Output of a DFT surrogate for known or invented materials (not simulated directly):

Calculations on the (001) surface of ScVMoO7 (space group P-1) (from the bulk band edges) with ML-DFT-HSE06 yield an E<sub>vac</sub> − E<sub>VBM</sub> of 9.41 eV.

Calculations on the NbS<sub>2</sub>/monolayer PtSe<sub>2</sub> junction with ML-r²SCAN+rVV10 yield an ideal work of separation (unrelaxed) of 0.32 J/m².

Calculations on rhombohedral Li<sub>2</sub>TiWO<sub>6</sub> (space group R3) with ML-DFT-r2SCAN yield a formation energy from the elements of -2.67 eV/atom.

Calculations on tetragonal Li<sub>2</sub>RaGeS<sub>4</sub> (space group I-42m) with ML-DFT-r2SCAN (remark: without LO-TO splitting) yield a highest optical phonon frequency at Γ of 395 cm⁻¹.

Calculations on As<sub>32</sub>Ga<sub>68</sub> amorphous alloy with ML-DFT-HSE06 (remark: a learned potential made the glass) yield an estimated electronic gap not counting tail states of 1.89 eV.

Calculations on tetragonal Cu<sub>3</sub>InSe<sub>4</sub> (space group I-42m) with ML-DFT-r2SCAN yield a shear modulus μ of 16.7 GPa.

Calculations on β-(Al<sub>0.75</sub>Ga<sub>0.25</sub>)<sub>2</sub>O<sub>3</sub>/β-(Sc<sub>0.25</sub>Al<sub>0.75</sub>)<sub>2</sub>O<sub>3</sub> on β-Al<sub>0.25</sub>Ga<sub>1.75</sub>O<sub>3</sub>(001) with an ML model of a dielectric-dependent hybrid + SOC (remark: this method failed a lab check) yield an E<sub>v</sub>(β-Al<sub>1.5</sub>Ga<sub>0.5</sub>O<sub>3</sub>) - E<sub>v</sub>(β-Sc<sub>0.5</sub>Al<sub>1.5</sub>O<sub>3</sub>) of -0.02 eV.

Calculations on a-Sb<sub>4</sub>Te<sub>77</sub>S<sub>19</sub> with ML-r²SCAN+rVV10 (remark: a learned potential made the glass) yield a density of 5.30 g/cc.